formula  symmetry  system  method  remark  result
amorphous Si82Ta18 oxynitride with 22% N  -  -  ML-r2SCAN  a learned potential made the glass  ΔE_form -2.4 eV atom⁻¹
LaCo2Zn  Pmma  Co migration by the vacancy mechanism, path: the easiest  ML-r2SCAN on a learned potential's paths  -  Em 1.1 eV
Al7ZnFe8B16(102)  P4/mmm, No. 123  -  ML-RPBE  -  hydrogen adsorption energy calculated with the RPBE functional -0.4 eV
Co5SiNi2  I4/mcm  (110) surface  ML-r2SCAN  -  NH3 adsorption energy (r2SCAN) -0.9 eV
Ag2CdSiSeS3  Cm, No. 8  -  ML-r2SCAN+rVV10  -  electron effective mass m* 0.20 m₀
Al(111) bonded to Mo2N(100) (anti-anatase structure)  -  -  ML-r2SCAN+rVV10  this method failed a lab check  work of interfacial separation per unit area 2.9 J m⁻²
Rb3H18I3N7  I-4m2, No. 119  -  ML-r2SCAN+rVV10  -  formation energy per atom -0.6 eV atom⁻¹
Al2SiS5  P-1  temperature: 300  ML-r2SCAN  -  isotopically pure average lattice thermal conductivity at 300 K (r2SCAN, BTE) 7 W/(m K)
α-Ti3AlC2(0001)/hexagonal ZrNi3(0001) stack  -  -  ML-r2SCAN+rVV10  this method failed a lab check  interface separation energy 4.7 J m⁻²
Cs3BaGe3  P63/m  -  ML-r2SCAN  -  K0 12 GPa
2L-CrCo2Te2  -  -  ML-r2SCAN+rVV10  this method failed a lab check  separation work 0.40 J m⁻²
a-In0.9Er0.1O1.5/4H-SiC heterojunction  -  -  ML-r2SCAN with hybrid band edges  a learned potential made the glass; this method failed a lab check; 4f levels left out  ΔEc (In0.9Er0.1O1.5 minus 4H-SiC) -1.8 eV
a-Zr0.69La0.17Hf0.14O1.92  -  -  ML-r2SCAN+rVV10  a learned potential made the glass  per-atom formation energy -3.7 eV atom⁻¹
Sm2MnCuP2Se9  Pnma  -  ML-HSE06+D3  -  formation energy per atom -0.9 eV atom⁻¹
Cd2SnSe4  I-4, No. 82  -  ML-r2SCAN  -  high-frequency dielectric constant ε∞ (r2SCAN) 7.1
Y3AlTe6(001)  I4_1/amd, No. 141  -  ML-r2SCAN  -  ionization energy 5.4 eV